Estimates for ideal, clean interfaces

estimated r2SCAN+rVV10 gives MoP (10-10) [P-6m2] deposited on AgSbF6 (100) [Ia-3] (remark: this method failed a lab check: work of separation) a work of separation of 0.9 J/m².
estimated r2SCAN+rVV10 predicts that P6222 NbGe2(0001) on P-3m1 Li2CeP2(0001) (remark: this method failed a lab check: work of separation) has a work of separation of 1.1 J/m².
estimated r2SCAN+rVV10 predicts that C2/m Ni3Sn4(20-1) on P4/mmm MnPd(110) has a work of separation of 2.8 J/m².
estimated r2SCAN+rVV10 predicts that LiTa3O8 (110) [C2/c] deposited on Cu2O (110) [Pn-3m] has a work of separation of 0.8 J/m².
estimated r2SCAN+rVV10 predicts that BaNb4O6 (001) [P4/mmm] deposited on BaSb2O6 (11-20) [P-31m] (remark: this method failed a lab check: work of separation) has a work of separation of 2.1 J/m².
estimated r2SCAN+rVV10 predicts that Pm-3m CoGa(110) on Cc Ga2Se3(010) (remark: this method failed a lab check: work of separation) has a work of separation of 1 J/m².
estimated r2SCAN+rVV10 gives Ag3Sn (001) [Pmmn] deposited on Sn (110) [I41/amd] a work of separation of 1.2 J/m².
estimated r2SCAN+rVV10 predicts that ZnSe (111)A [F-43m] deposited on GaP (111)A [F-43m] has a work of separation of 1 J/m².
estimated r2SCAN+rVV10 gives Pt2Ge (10-10) [P-62m] deposited on IrO2 (100) [P42/mnm] a work of separation of 2.4 J/m².
estimated r2SCAN+rVV10 predicts that TcP3 (100) [Pnma] deposited on ZnSiN2 (010) [Pna21] has a work of separation of 2 J/m².
estimated r2SCAN+rVV10 predicts that P-6m2 WC(10-11) on P-421c Pd4S(110) has a work of separation of 4.5 J/m².
estimated r2SCAN+rVV10 gives Fm-3m Ar(100) on I4/mmm Ba2SnO4(001) a work of separation of 0.1 J/m².